Cs$_8$Sc$_7$PO$_{17}$ (space group P-1, #2)
functional: ML-r2SCAN
remark: without LO-TO splitting
highest-frequency Γ mode without LO–TO splitting: 866 1/cm

Hf$_2$ZrPd$_4$P$_4$ (space group Pm, #6)
functional: ML-r2SCAN
resistivity ρ at 300 K: 74 μΩ-cm

Al0.25Ga0.75As0.9375P0.0625/AlAs0.5625P0.4375 on In0.4375Ga0.5625As(001)
functional: ML-HSE06 + SOC
remark: this method failed a lab check
valence band step from AlAs$_{0.5625}$P$_{0.4375}$ to Al$_{0.25}$Ga$_{0.75}$As$_{0.9375}$P$_{0.0625}$: 0.52 eV

HoNbO$_3$ (112) (space group Ima2, #46), from the bulk band edges
functional: ML-HSE06
remark: 4f levels left out
ionisation energy: 4.23 eV